Approximate values: calculated results with some random noise added.

Result for vacancy-mediated B diffusion on the Si sublattice in silicon (Si) (q = -1, unpaired electrons: 2), approximate r²SCAN level, energy of the highest-lying transition state in which the impurity atom moves: about 2.0 eV.
Question: For F migration by the vacancy mechanism in Ga2O3 (C2/m, β-phase, on O's site, paired with a vacancy of O, charge +3) (remark: The guest and the vacancy have formal charges of one sign, so they may repel, and be kept together only by the definition), what is the energy of the highest-lying transition state in which the impurity atom moves in approximate r²SCAN? Answer: 1.55 eV.
Approximate HSE06 energy of the highest-lying transition state in which the impurity atom moves for vacancy-mediated Si diffusion on the Hf sublattice in hafnium oxide (HfO2) (Pca21, polar orthorhombic, q = -4): about 2.70 eV.
For the energy of the highest-lying transition state in which the impurity atom moves for vacancy-mediated In diffusion on the Ga sublattice in gallium antimonide (GaSb) (q = -3), the approximate r²SCAN value is about 1.3 eV.
System: vacancy-mediated S diffusion on the As sublattice in aluminum arsenide (AlAs) (q = +2) (remark: The guest and the vacancy have formal charges of one sign, so they may repel, and be kept together only by the definition); functional: approximate r²SCAN; energy of the highest-lying transition state in which the impurity atom moves: 2.44 eV.
Note on vacancy-mediated Ca diffusion on the In sublattice in indium phosphide (InP) (q = -4) (remark: The guest and the vacancy have formal charges of one sign, so they may repel, and be kept together only by the definition): energy of the highest-lying transition state in which the impurity atom moves with approximate HSE06 is about 0.20 eV.
We report the approximate HSE06 energy of the highest-lying transition state in which the impurity atom moves for vacancy-mediated Cu diffusion on the Zn sublattice in zinc oxide (ZnO) (q = -2, unpaired electrons: 1) as about 0.3 eV.
Evaluating the energy of the highest-lying transition state in which the impurity atom moves for vacancy-mediated Zr diffusion on the Ge sublattice in germanium dioxide (GeO2) (P42/mnm, rutile, q = -4) with approximate HSE06 gives about 3.4 eV.
The short answer is that the approximate HSE06 energy of the highest-lying transition state in which the impurity atom moves for vacancy-mediated Sb diffusion on the C sublattice in carbon (C) (Fd-3m, diamond-cubic, q = -1) (remark: r2SCAN's barrier changed by -0.91 eV from the smaller supercell to the larger, so it may not be converged in the cell's size) is about 9.9 eV.
Estimated energy of the highest-lying transition state in which the impurity atom moves for vacancy-mediated N diffusion on the O sublattice in YAG (Y3Al5O12) (Ia-3d, garnet, q = +1) (approximate r²SCAN): about 1.26 eV.
For As migration by the vacancy mechanism in TiN (Fm-3m, rock-salt, on N's site, paired with a vacancy of N), we find the approximate r²SCAN energy of the highest-lying transition state in which the impurity atom moves to be 3.4 eV.
As for Pd migration by the vacancy mechanism in Ir (Fm-3m, fcc, on Ir's site, paired with a vacancy of Ir), the energy of the highest-lying transition state in which the impurity atom moves with approximate r²SCAN comes out at about 1.60 eV.
The approximate r²SCAN number for the energy of the highest-lying transition state in which the impurity atom moves of vacancy-mediated B diffusion on the Al sublattice in aluminum arsenide (AlAs) (q = -3) (remark: The lowest form's or the saddle's largest moves, in the smaller cell and then in HSE06, add up to over 0.8 Å, so HSE06's value is less sure) is 2.92 eV.
The predicted energy of the highest-lying transition state in which the impurity atom moves for vacancy-mediated Cl diffusion on the O sublattice in gallium oxide (Ga2O3) (C2/m, β-phase, q = +1), using approximate HSE06, is 2.81 eV.
For N migration by the vacancy mechanism in AlAs (F-43m, zinc-blende, on As's site, paired with a vacancy of As, charge -1), the energy of the highest-lying transition state in which the impurity atom moves at the approximate r²SCAN level of theory is 1.80 eV.
